Task: estimate the ML-r²SCAN+rVV10 result for α2-Ti₃Al(10-10) covered by trigonal SnS₂(0001) (remark: this method failed a lab check).
Answer: ideal work of separation 3.82 J m-2

Q: What does ML-r²SCAN+D3 give for Si-Te-Ge glass (35 at.% Te and 12 at.% Ge, balance Si) (remark: a learned potential made the glass)?
A: The ΔE_form is 0.00 eV per atom.